Surrogate-model predictions

1. cubic NiSi2 (nickel disilicide) (space group Fm-3m), diffusion of nickel-site arsenic via nickel vacancies, fluorite-type: ML-r2SCAN migration barrier 2.97 eV
2. Si (elemental silicon), hafnium hopping between interstitial positions, doubly positive: ML-predicted HSE06 migration barrier 2.03 eV
3. hexagonal BeO (beryllium monoxide) (space group P63mc), diffusion of beryllium-site scandium via beryllium vacancies, wurtzite, singly negative: estimated HSE06 migration barrier 2.25 eV
4. W (wolfram), diffusion of tungsten-site cadmium via tungsten vacancies: ML-r2SCAN migration barrier 2.09 eV
5. cubic TaC (tantalum(IV) carbide) (space group Fm-3m), diffusion of carbon-site rhenium via carbon vacancies, rock-salt: ML-r2SCAN migration barrier 4.1 eV
6. AlAs (aluminium arsenide), germanium hopping between interstitial positions, doubly positive: ML-predicted r2SCAN migration barrier 1.38 eV
7. tetragonal SnO2 (tin(IV) oxide) (space group P42/mnm), iron hopping between interstitial positions, rutile, net charge 0: surrogate r2SCAN migration barrier 0.38 eV
8. monoclinic Al2O3 (aluminum(III) oxide) (space group C2/m), cobalt hopping between interstitial positions, θ-phase, singly positive: ML-estimated r2SCAN migration barrier 0.29 eV
9. NiSi (space group Pnma), Sb migration by the vacancy mechanism, orthorhombic, on Ni's site, paired with a vacancy of Ni: ML-r2SCAN migration barrier 2.38 eV
10. rhombohedral YOF (yttrium oxide fluoride) (space group R-3m), hafnium hopping between interstitial positions, rhombohedral, doubly positive: ML-r2SCAN migration barrier 1.95 eV
11. cubic C (carbon) (space group Fd-3m), strontium hopping between interstitial positions, diamond-cubic, doubly positive: surrogate HSE06 migration barrier 2.84 eV
12. trigonal GeO2 (germanium(IV) oxide) (space group P3121), bromine hopping between interstitial positions, α-quartz, triply positive: ML-r2SCAN migration barrier 1.19 eV
13. orthorhombic Si2N2O (disilicon dinitride oxide) (space group Cmc21), selenium hopping between interstitial positions, orthorhombic, doubly positive: ML-r2SCAN migration barrier 0.93 eV
14. cubic Sc2O3 (scandium sesquioxide) (space group Ia-3), silver hopping between interstitial positions, bixbyite, doubly positive: ML-estimated r2SCAN migration barrier 1.51 eV
15. BN (space group P63/mmc), Co migration by the interstitial mechanism, hexagonal, charge 0: ML-r2SCAN migration barrier 0.19 eV
16. rhombohedral LaAlO3 (lanthanum aluminium oxide) (space group R-3c), cobalt hopping between interstitial positions, rhombohedral, triply positive: ML-estimated HSE06 migration barrier 2.53 eV